Rb2NaNiO4(110) (P2_1/m, #11), from the bulk band edges
functional: ML-hybrid DFT (HSE06)
ionization potential (IP): 4.7 eV

C2H2N4O3(100) (P2_1/c, #14), from the bulk band edges
functional: ML-DFT (r2SCAN)
ionization potential (IP): 7.4 eV

GaAlP2 (P-4m2), (001) surface, from the bulk band edges
functional: ML-hybrid DFT (HSE06)
ionization potential (IP): 5.5 eV

Ca2AlSbO6(10-1) (P2_1/c, #14), from the bulk band edges
functional: ML-DFT (r2SCAN)
ionization potential (IP): 6.9 eV